Neural-network predictions for possibly hypothetical materials

When one platinum and one antimony atom with their lattice sites swapped in PtSbSr (space group P-6m2) (charge: 0) is calculated with ML-r²SCAN+rVV10, the site-exchange energy for two neighboring atoms is 1.6 eV. When one calcium and one strontium atom with their lattice sites swapped in CaO6Sr2W (space group P2_1/c) (charge: 0) is calculated with ML-r²SCAN, the site-exchange energy for two neighboring atoms is 0.9 eV. When one silicon and one titanium atom with their lattice sites swapped in SiTi (space group Cmcm) (charge: 0) is calculated with ML-r²SCAN, the site-exchange energy for two neighboring atoms is 4.8 eV. We ran ML-r²SCAN+rVV10 on one chromium and one selenium atom with their lattice sites swapped in CrSe8V3 (space group R-3m) (charge: 0) and found that its site-exchange energy for two neighboring atoms is 3.1 eV. We ran ML-r²SCAN on Al and Zn on each other's sites in Zn13Al3 (space group Amm2) (charge: 0) and found that its site-exchange energy for two neighboring atoms is -0.2 eV. We ran ML-r²SCAN+U on one niobium and one cobalt atom with their lattice sites swapped in BaCo2Nb2O8 (space group R-3) (charge: 0) and found that its site-exchange energy for two neighboring atoms is 2.9 eV. When one gallium and one zinc atom with their lattice sites swapped in Ga3Zn2 (space group P-3m1) (charge: 0) is calculated with ML-r²SCAN, the site-exchange energy for two neighboring atoms is 0.1 eV. We ran ML-r²SCAN+U on one titanium and one copper atom with their lattice sites swapped in Cu2O11Ti5 (space group P1) (charge: 0) and found that its site-exchange energy for two neighboring atoms is 1.3 eV. When one iron and one cobalt atom with their lattice sites swapped in AlCoFeSi (space group Pmmm) (charge: 0) is calculated with ML-r²SCAN, the site-exchange energy for two neighboring atoms is 0.0 eV. When Pt and Ga on each other's sites in Pt3Ga2Sb (space group Cmcm) (charge: 0) is calculated with ML-r²SCAN, the site-exchange energy for two neighboring atoms is 1.9 eV. We ran ML-r²SCAN on one gold and one platinum atom with their lattice sites swapped in AuPt3Sc4 (space group R-3m) (charge: 0) and found that its site-exchange energy for two neighboring atoms is -0.1 eV. When one magnesium and one zinc atom with their lattice sites swapped in ordered Mg0.5Zn0.5O (space group Pmn2_1) (charge: 0) is calculated with ML-r²SCAN+rVV10, the site-exchange energy for two neighboring atoms is 0.1 eV. When one arsenic and one zirconium atom with their lattice sites swapped in AsZr2 (space group Pnma) (charge: 0) is calculated with ML-r²SCAN, the site-exchange energy for two neighboring atoms is 3.7 eV. When one aluminum and one germanium atom with their lattice sites swapped in AlCaGeLaO6 (space group R3) (charge: 0) is calculated with ML-r²SCAN, the site-exchange energy for two neighboring atoms is 0.4 eV. We ran ML-r²SCAN on one barium and one yttrium atom with their lattice sites swapped in Ba5Se8Y3 (space group R-3m) (charge: 0) and found that its site-exchange energy for two neighboring atoms is 0.0 eV. We ran ML-r²SCAN on one chromium and one copper atom with their lattice sites swapped in Cr2CuTe4 (space group C2/m) (charge: 0) and found that its site-exchange energy for two neighboring atoms is 0.3 eV.